KPrPdS3 [C2/m] / ML-r2SCAN meta-GGA / hole mass 2.02 m_e